These calculated values have been blurred a little, so none is exact

1. monoclinic HfO2, Ta_Hf-N_O pair: approximate HSE (3+/0) defect level above the top of the valence band 2.1 eV